Ce3CrN6 [Cmc21] by ML-r²SCAN => hole density of states mass 5 m_e
SrCrTaO5 [C2/c] by ML-r2SCAN+U => hole density of states mass 9 m_e
CeSb3S6 [P21/m] by ML-r2SCAN+rVV10 => hole density of states mass 14 m_e
Te6O11Cl2 [Cmcm] by ML-r2SCAN+rVV10 => hole density of states mass 4 m_e
Lu4N2Se3 [Aem2] by ML-r²SCAN => hole density of states mass 0.8 m_e
nickel dichromate [P63/m] by ML-r2SCAN+U => hole density of states mass 10 m_e
mercury(II) metavanadate [C2/m] by ML-r²SCAN => hole density of states mass 3.1 m_e
Ca2YO3Br [P4/nmm] by ML-r²SCAN => hole density of states mass 5 m_e
Se44H22F4N4 [P-1] by ML-r2SCAN+rVV10 => hole density of states mass 3.6 m_e
Ac2PbAt2 [R-3m] by ML-r2SCAN+rVV10 => hole density of states mass 3.4 m_e
Mn2TiTcO6 [Pc] by ML-r2SCAN+U => hole density of states mass 8 m_e
NiMoO4·H2O [C2/c] by ML-r2SCAN+U => hole density of states mass 4 m_e